These notes report only estimates from a machine-learned model of what the named methods would give, not calculations or measurements. Some random noise has been added.

Density functional theory with ML-DFT (r2SCAN) puts the best-site segregation energy (interface minus semiconductor interior) for zirconium at an interstitial site located at the Si(111)/Y<sub>3</sub>Ge<sub>5</sub> boundary (remark: an idealized interface) at -0.4 eV.
The entry for a single antimony atom replacing Si located at the Si(100)/WGe<sub>2</sub> (MoSi2 type) boundary (remark: an idealized interface) records the ML-DFT (r2SCAN) dopant segregation energy (positive if the dopant prefers the semiconductor interior to every interface site) as about -1.1 eV.
[ML-hybrid DFT (HSE06)] The E$_{b}$ (positive means attraction) for neutral defects for a substitutional N impurity at the O site next to a substitutional Sc impurity at the Ce site in fluorite CeO$_{2}$ is -0.2 eV.
In the ML-hybrid DFT (HSE06) description of the C(i)–Ti(i) pair in 3C-silicon carbide (F-43m, No. 216), the binding energy (positive if they attract) (between neutral defects) is about 2.0 eV.
Going by ML-r²SCAN+rVV10, the work of adhesion (energy per area to part the interface into relaxed surfaces, leaving the impurity where the energy is lower) for A-type sesquioxide-type La<sub>2</sub>O<sub>3</sub>(0001) coated with Mo(110), with 1.0e15 atoms/cm² of nitrogen at the boundary (remark: this method failed a lab check: a work of adhesion's change between two substrates) should be 1.5 J m⁻².
The short answer is that the ML-DFT (r2SCAN) impurity-modified work of separation for the interface between W(110) and ζ-Fe2N-type V<sub>2</sub>C(111) containing boron at 9.0 atoms per nm² (remark: not checked against measurements) is about 4.8 J m⁻².
As for the Bi(0001)/V-terminated 211 MAX-type V<sub>2</sub>AlC(0001) junction incorporating 3.5e14 fluorine atoms per square centimetre (remark: not checked against measurements), the impurity-modified work of separation with ML-DFT (r2SCAN) comes out at about 1.2 J m⁻².
The work of separation obtained with ML-r²SCAN+rVV10 for In(101) on ZrO<sub>2</sub>(001) (baddeleyite type) with an amount of hydrogen equivalent to 0.47 ML between them (remark: this method failed a lab check: a work of adhesion's change between two substrates) is about 0.4 J m⁻².
Within ML-DFT (r2SCAN), the segregation energy (minimum dopant energy over interface sites minus its energy within the semiconductor) for the Ag_i defect at an interface site in the TiGa<sub>3</sub>/Si(100) stack (remark: an idealized interface) comes to -1.9 eV.
In the ML-hybrid DFT (HSE06) description of the complex formed by a Bi substitutional on F and an Al interstitial defect in CaF2 (Fm-3m), the binding energy (neutral pair from neutral constituents, positive = bound) is about 3.31 eV.
In this work, the binding energy (positive if they attract) (between neutral defects) for the As–Se complex (AsSi–SeSi) in zinc-blende Si₀.₅Ge₀.₅ (F4̄3m, ordered mixed crystal) at the ML-hybrid DFT (HSE06) level is about 0.6 eV.
